| Crystal | Symmetry | Functional | Band-gap shift per unit pressure [meV/GPa] |
|---|---|---|---|
| Cs6ZnSe4 | P63mc | ML-r2SCAN+rVV10 | 94 |
| glaserite-type V2YRb3O8 | - | ML-r²SCAN | 9 |